Estimated by a model fitted to DFT

β-Si3N4, interstitial platinum diffusion, +1 charge state by ML-estimated DFT (r2SCAN) → migration barrier 0.52 eV
rutile GeO2 (P42/mnm), Be on Ge's site next to interstitial H by ML-estimated hybrid DFT (HSE06) → association energy (energy cost of separating the pair) for neutral defects 4.11 eV
InGaZnO4 (P2/m), Ba on In's site next to Y on Ga's site, an ordered alloy by estimated hybrid DFT (HSE06) (remark: shallow levels aren't counted) → (0/-) acceptor level below the conduction band 2.2 eV
rhombohedral AlLaO3, interstitial chromium diffusion, +3 charge state by estimated DFT (r2SCAN) → migration barrier 2.14 eV